Estimates for ideal, clean interfaces

Ir2P(111) [Fm-3m]/TmIn3(110) [Pm-3m] stack by surrogate r²SCAN+rVV10 → interfacial work of separation 2.79 J/m2
NaI(100) [Fm-3m]/ZnIn2Te4(100) [I-4] stack by surrogate r²SCAN+rVV10 → interfacial work of separation 0.14 J/m2
Im-3m Mo(100) on I4/mcm Ir3Si(001) by surrogate r²SCAN+rVV10 → interfacial work of separation 5.53 J/m2
ThN(111) [Fm-3m]/Nb3Te(111) [Pm-3n] stack by surrogate r²SCAN+rVV10 → interfacial work of separation 3.06 J/m2
NbC(100) [Fm-3m]/BiCuS2(001) [Pnma] stack by surrogate r²SCAN+rVV10 (remark: this method failed a lab check: work of separation) → interfacial work of separation 1.2 J/m2
Ca(111) on Li2O(111) (antifluorite structure) by surrogate r²SCAN+rVV10 (remark: this method failed a lab check: a work of adhesion's change between two substrates) → interfacial work of separation 0.36 J/m2
Cmce KO(111) on Fm-3m Na2Se(111) by surrogate r²SCAN+rVV10 → interfacial work of separation 0.67 J/m2
Cd(0001) on NiSi(011) (MnP structure) by surrogate r²SCAN+rVV10 (remark: this method has passed no lab check, and failed one on pairs that react) → interfacial work of separation 1.59 J/m2
P63/mmc Ti(0001) on P2/c YTaO4(010) by surrogate r²SCAN+rVV10 (remark: this method failed a lab check: work of separation) → interfacial work of separation 2.4 J/m2
Pm-3m Pd3Sn(111) on P3121 GeO2(10-10) by surrogate r²SCAN+rVV10 (remark: this method failed a lab check: work of separation) → interfacial work of separation 1.99 J/m2
Au(110) [Fm-3m]/SrBi2Ta2O9(100) [Cmc2_1] stack by surrogate r²SCAN+rVV10 (remark: this method failed a lab check: work of separation) → interfacial work of separation 0.96 J/m2
Mo2N(001) [I4_1/amd]/ThCl4(001) [I4_1/amd] stack by surrogate r²SCAN+rVV10 (remark: this method failed a lab check: work of separation) → interfacial work of separation 1 J/m2
YSF(10-10) [P6_3/mmc]/CaMg2As2(10-11) [P-3m1] stack by surrogate r²SCAN+rVV10 → interfacial work of separation 0.63 J/m2
Nb5Te4(110) [I4/m]/SrO(100) [Fm-3m] stack by surrogate r²SCAN+rVV10 (remark: this method failed a lab check: work of separation) → interfacial work of separation 0.4 J/m2
Ag(110) [Fm-3m]/LaPd3(100) [Pm-3m] stack by surrogate r²SCAN+rVV10 → interfacial work of separation 2.34 J/m2
SmRh(100) [Pm-3m]/Ag(111) [Fm-3m] stack by surrogate r²SCAN+rVV10 → interfacial work of separation 2.75 J/m2